Surrogate-model predictions

## monoclinic ZrO2 (space group P21/c), B on Zr's site next to Nb on Zr's site
ML-estimated HSE results
binding energy of the complex (positive if bound) for B_Zr^+ + Nb_Zr^+ -> (B_Zr–Nb_Zr)^2+: 0.17 eV

## silicon (Si), Cl interstitial defect next to a substitutional Bi atom
ML-estimated HSE results
binding energy of the complex (positive if bound) for Bi_Si^+ + Cl_i^+ -> (Bi_Si–Cl_i)^2+: -0.37 eV

## germanium (Ge), F interstitial defect next to a substitutional Co atom
ML-estimated HSE results
binding energy of the complex (positive if bound) for neutral pair from neutral constituents: 0.46 eV

## rutile SnO2 (space group P42/mnm), Hf on Sn's site next to N on O's site
estimated HSE results
binding energy of the complex (positive if bound) for Fermi level at the conduction band minimum: -0.13 eV

## gallium nitride (GaN), H interstitial defect next to a substitutional Mo impurity at the Ga site
ML-HSE results
binding energy of the complex (positive if bound) for Mo_Ga^2+ + H_i^+ -> (Mo_Ga–H_i)^3+: -0.76 eV

## β-gallium oxide, substitutional Li impurity at the Ga site next to a substitutional B impurity at the Ga site
surrogate HSE results
binding energy of the complex (positive if bound) for B_Ga^+ + Li_Ga^+ -> (B_Ga–Li_Ga)^2+: 0.62 eV

## bixbyite In2O3 (space group Ia-3), interstitial F next to interstitial vanadium (V, which isn't a vacancy)
ML-predicted HSE results
binding energy of the complex (positive if bound) for neutral pair from neutral constituents: 2.41 eV

## monoclinic ordered Hf0.5Zr0.5O2 (space group Pc), substitutional Y impurity at the Zr site next to a substitutional Na impurity at the Hf site, modeled as an ordered alloy
estimated HSE results
binding energy of the complex (positive if bound) for Na_Hf^0 + Y_Zr^- -> (Na_Hf–Y_Zr)^-: 0.38 eV

## cubic boron nitride (BN) (space group F-43m), substitutional S impurity at the N site next to a substitutional Ga impurity at the B site
surrogate HSE results
binding energy of the complex (positive if bound) for Ga_B^- + S_N^+ + e⁻ -> (Ga_B–S_N)^-: 1.3 eV

## zinc oxide (ZnO), substitutional I impurity at the O site next to a substitutional Cu impurity at the Zn site
surrogate HSE results
binding energy of the complex (positive if bound) for Cu_Zn^0 + I_O^+ + e⁻ -> (Cu_Zn–I_O)^0: 0.96 eV

## monoclinic HfO2 (space group P21/c), interstitial N next to interstitial Na
estimated HSE results
binding energy of the complex (positive if bound) for N_i^3- + Na_i^+ -> (N_i–Na_i)^2-: 1.17 eV

## MgO (space group Fm-3m), Ba on Mg's site next to Li on Mg's site
ML-HSE results
binding energy of the complex (positive if bound) for neutral pair from neutral constituents: 1.19 eV

## C (space group Fd-3m), Ga on C's site next to interstitial C
ML-HSE results
binding energy of the complex (positive if bound) for Ga_C^+ + C_i^+ + h⁺ -> (Ga_C–C_i)^3+: 4.37 eV

## molybdenite (molybdenum disulfide) (space group P63/mmc), substitutional Ge impurity at the Mo site next to a substitutional F impurity at the S site
ML-estimated HSE results
binding energy of the complex (positive if bound) for F_S^+ + Ge_Mo^- -> (F_S–Ge_Mo)^0: 1.06 eV

## 4H-silicon carbide, substitutional Mg impurity at the C site next to a substitutional Ga impurity at the Si site
surrogate HSE results
binding energy of the complex (positive if bound) for Ga_Si^- + Mg_C^2- -> (Ga_Si–Mg_C)^3-: -1.4 eV

## zinc-blende GaP (space group F-43m), In on Ga's site next to a vacancy of Ga
ML-predicted HSE results
binding energy of the complex (positive if bound) for In_Ga^0 + Vac_Ga^2- -> (In_Ga–Vac_Ga)^2-: 0.16 eV

## beta-silicon nitride, substitutional Te impurity at the N site next to a substitutional S impurity at the N site
ML-HSE results
binding energy of the complex (positive if bound) for Fermi level at the conduction band minimum: 0.32 eV

## alpha-quartz silica, substitutional Li impurity at the Si site next to a substitutional Hf impurity at the Si site
ML-HSE results
binding energy of the complex (positive if bound) for Fermi level at the conduction band minimum: 0.41 eV

## anatase (titanium dioxide), vanadium interstitial defect next to a substitutional Br impurity at the O site
ML-predicted HSE results
binding energy of the complex (positive if bound) for Fermi level in the middle of the gap: -0.3 eV

## indium phosphide (InP), Be interstitial defect next to a substitutional S impurity at the P site
ML-predicted HSE results
binding energy of the complex (positive if bound) for Fermi level in the middle of the gap: -0.9 eV

## theta-alumina, H interstitial defect next to a substitutional Ge impurity at the Al site
ML-estimated HSE results
binding energy of the complex (positive if bound) for Fermi level at the conduction band minimum: -0.15 eV

## CuAu-type In0.5Ga0.5As, F interstitial defect next to a substitutional Br impurity at the As site, modeled as an ordered alloy
ML-HSE results
binding energy of the complex (positive if bound) for neutral pair from neutral constituents: 1.44 eV

## zinc-blende Si0.5Ge0.5, Na interstitial defect next to a substitutional Al impurity at the Si site, modeled as an ordered alloy
ML-estimated HSE results
binding energy of the complex (positive if bound) for Fermi level in the middle of the gap: 0.41 eV

## aluminum arsenide (AlAs), Cl interstitial defect next to a substitutional S impurity at the As site
estimated HSE results
binding energy of the complex (positive if bound) for S_As^+ + Cl_i^- -> (S_As–Cl_i)^0: 0.88 eV

## cubic scandium oxide, substitutional Sr impurity at the Sc site next to a substitutional Mg impurity at the Sc site
ML-estimated HSE results
binding energy of the complex (positive if bound) for neutral pair from neutral constituents: 0.98 eV

## ceria (CeO2) (space group Fm-3m), In on Ce's site next to Sn on Ce's site
ML-predicted HSE results
binding energy of the complex (positive if bound) for In_Ce^+ + Sn_Ce^0 -> (In_Ce–Sn_Ce)^+: 0.51 eV

## orthorhombic disilicon dinitride oxide (Si2N2O) (space group Cmc21), substitutional W impurity at the Si site next to a substitutional C impurity at the Si site
ML-HSE results
binding energy of the complex (positive if bound) for C_Si^2- + W_Si^0 -> (C_Si–W_Si)^2-: 1.26 eV

## hexagonal La2O3 (space group P-3m1), Mn on La's site next to P on La's site
estimated HSE results
binding energy of the complex (positive if bound) for Mn_La^- + P_La^2+ -> (Mn_La–P_La)^+: 0.65 eV

## cubic BAs (space group F-43m), Ag on B's site next to Mo on B's site
surrogate HSE results
binding energy of the complex (positive if bound) for Ag_B^- + Mo_B^+ -> (Ag_B–Mo_B)^0: 1.09 eV

## α-tin monoxide (space group P4/nmm), substitutional Fe impurity at the Sn site next to a substitutional F impurity at the O site
ML-predicted HSE results
binding energy of the complex (positive if bound) for F_O^+ + Fe_Sn^0 -> (F_O–Fe_Sn)^+: 0.06 eV

## monoclinic IGZO (InGaZnO4) (space group P2/m), Fe interstitial defect next to a substitutional Na impurity at the Ga site, modeled as an ordered alloy
ML-predicted HSE results
binding energy of the complex (positive if bound) for Na_Ga^2- + Fe_i^2+ -> (Na_Ga–Fe_i)^0: 2.21 eV

## zinc-blende ZnS, Co interstitial defect next to a S vacancy defect
estimated HSE results
binding energy of the complex (positive if bound) for neutral pair from neutral constituents: 1.72 eV